compound	space group	method	width of the energy range where the principal components of Re ε differ in sign [eV]
tetragonal ZrMgPt2	P4/mmm, tetragonal	ML-r2SCAN	0.000
monoclinic Sr4AlCu16Hg4	Pm, monoclinic	ML-r2SCAN	0.000
rhombohedral SrSn3Ge5Au8	R-3m, rhombohedral	ML-r2SCAN	0.000
orthorhombic Ti7Nb	Pmmm, orthorhombic	ML-r2SCAN	0.000
tetragonal Ca3Cd4	I4/mmm, tetragonal	ML-r2SCAN	0.000
trigonal Sc12InSn3Ru16	P31m, trigonal	ML-r2SCAN	0.000
monoclinic Zr4Co17C3Se20S	Pm, monoclinic	ML-r2SCAN	0.001
tetragonal LaZnPtBi2	P4/nmm, tetragonal	ML-r2SCAN	0.000
tetragonal CaPdPt2B	P4/mmm, tetragonal	ML-r2SCAN	0.000
rhombohedral Sr2Rh3Pd	R-3m, rhombohedral	ML-r2SCAN	0.000
rhombohedral La2AuAl6Ge4	R-3m, rhombohedral	ML-r2SCAN	0.247
tetragonal Ag2NiGa7	P4mm, tetragonal	ML-r2SCAN	0.000